A fitted model's guesses for possibly hypothetical materials (not simulated directly).

Compound, Symmetry, Method, Minimum plasma frequency [eV]
NbNi3P3, Pnma, ML-r2SCAN+rVV10, 2.42